Surrogate-model predictions

Formula  Method  Remark  Interfacial work of separation [J m⁻²]
trigonal SnS2(0001) with an orthorhombic Cu2SnTe3(101) overlayer  ML-predicted r2SCAN+rVV10  this method failed a lab check: work of separation  0.4
tetragonal CuAu(110) with a hexagonal TaSi2(10-11) overlayer  ML-predicted r2SCAN+rVV10  -  3
α-V3S(110) with a rhombohedral Bi(0001) overlayer  ML-predicted r2SCAN+rVV10  -  1.2
tetragonal CaO2(001) with a rutile-type IrO2(101) overlayer  ML-predicted r2SCAN+rVV10  this method failed a lab check: work of separation  0.9